formula	symmetry	theory	electron effective mass [m₀]
CaScPTe	R3m	ML-r²SCAN+rVV10	0.41
Ba5Gd8Zn2Cd2O21	Cc	ML-r²SCAN	0.75
C7H7ClN4	P21/c	ML-r²SCAN+rVV10	5.2
BiPd2BS4	Pnma	ML-r²SCAN	0.68
Ca4MnNi3Sn8O24	P42/nmc	ML-r²SCAN+U	0.33
GaGeSiP	Pmn21	ML-r²SCAN+rVV10	0.37
Rb3La2NpSe6	C2/m	ML-r²SCAN+rVV10	0.65
V2NiRuAs2	I-42d	ML-r²SCAN	0.87